Estimates, from a fitted model

For each compound: ML-estimated hardness [HV]; ML-estimated bulk modulus [gigapascals]; ML-estimated shear modulus [GPa]; ML-estimated volume per atom [Å³]; ML-estimated heat conductivity [W/(m K)]
Ta2 Ti1 is 371 151 40.6 18.02 15.5
Ba2BrN [R-3m] is 234 40.6 19.5 29.1 1.23
Ni1 Pd1 Si1 [P4/nmm, tetragonal] is 471 183 68 12.51 26.9
C1 Co2 Sn1 is 747 175 80 12.07 19.2
Ho2 O17 Sr6 Ti4 is 895 145 87 13.15 2.38
Ta₀.₅₂Zr₀.₄₈C is 2519 280 205 11.76 38.4
Sc3Si2 is 865 94 70 19.33 4.14
Fe1 Nb3 O6 is 1288 187 81 11.46 2.77
In₀.₄₆₅Al₀.₄₆₅P₂ is 541 70 41.1 19.76 3.81
Mn₂.₆₁Cr₀.₀₅Rh₅B₂ is 610 214 87 12.23 14.1
Li2 P1 is 346 37.7 32.3 15.03 4.15
Ag1 Rh1 Te4 is 196 56 22.4 25.2 9.1
HfIr2 is 940 272 128 16.33 11.6
Pt₁.₁Pd₃.₉Zn₈ is 465 136 51 14.47 71
Re0.178Ru0.712Os0.08Ir0.03As2 is 930 161 97 16.66 6.5
Li1 Si3 is 596 68 42.4 17.85 9.0
Au2 Mn2 Y1 is 298 96 38.3 19.16 18.1
C4 Fe1 Nb2 is 1688 265 136 10.17 13.4
Si₀.₈₄Sn₀.₁₆ is 794 85 52 21.8 22.9
Ce2 H8 O10 Rb1 V1 is 325 47.1 21.9 11.08 1.27
BIr2Pt4Zr2 is 762 270 109 14.85 11.3
Cu1 Hf1 Sb1 is 412 108 56 18.43 16.0
In1.6Ga0.4Te3 is 188 26.7 13.0 34.4 0.75
HfZrTiVCoC5 is 2017 249 151 10.74 11.8
Ru3 Si2 is 1068 248 101 13.06 9.7
Mg₁.₃₉As₀.₆₁Pt is 540 101 39.5 17.58 25.4
Ta₀.₀₁Nb₁.₉₃Ti₀.₁₁Fe₀.₀₇Pb₀.₈₉O₆ is 483 118 50 13.36 1.40
Cu₁.₁Ba₀.₀₈₃Pt₀.₇₄₇Pd₀.₁₄Bi₀.₉₇S₂.₉₆ is 162 55 22.3 20.7 0.86
Dy11 Mg4 is 99 41.6 21.6 29.2 8.4
Fe0.71Co0.29B is 1496 253 138 8.12 12.6
B1 Ge2 Nb3 is 1372 201 126 14.77 19.9
Ho1 O4 is 383 90 36.8 12.46 2.75